a-SiBNH (atomic ratio Si:B:N:H = 11:34:36:19, mass density 2.801 g cm⁻³)
functional: ML-r2SCAN+rVV10
remark: a learned potential made the glass
ΔEf: -0.58 eV atom⁻¹

PbCrZn₇Li₂O₂₀ (P-1)
functional: ML-HSE06
estimated energy gap: 2.35 eV

Ba7LaMg56In8Ga4 (Imm2)
functional: ML-r2SCAN
intraband plasma frequency: 2.45 eV

BaCa2Be2ZnSi3 (Cmcm), (010) surface
functional: ML-LDA
workfunction: 2.55 eV

amorphous Si92Al8 oxynitride with 23% N
functional: an ML model of a learned potential
density ρ: 2.48 g/cm³

Rh₃Pt₂Mn₂Sc₂C₃ (P-3m1)
functional: ML-r2SCAN
ΔHf: -0.48 eV atom⁻¹

baryte (barium sulfate), Na substituting for Ba
functional: ML-r2SCAN with HSE06 band edges
remark: further charges may be stable
(0/-) defect level above the top of the valence band: 1.52 eV

CdBaPF (P4/nmm), at T = 300 K
functional: ML-r2SCAN
lattice thermal conductivity κ_pure of isotopically pure material: 4.2 W m-1 K-1

CdNaBSe₃ (Cc), Cd-site vacancy, at the allowed chemical potentials that minimize its formation energy
functional: ML-r2SCAN with HSE06 band edges
remark: further charges may be stable
formation energy with the Fermi level at midgap: 0.63 eV

RhCdF₆ (R-3)
functional: ML-HSE06
estimated energy gap: 2.21 eV

NiHf₂AsP(31-1) (C2/m)
functional: ML-r2SCAN
workfunction: 3.98 eV

Ir (110)/ML MoSSe (S side down) junction
functional: ML-r2SCAN+rVV10
unrelaxed work of separation W_sep: 1.93 J/m2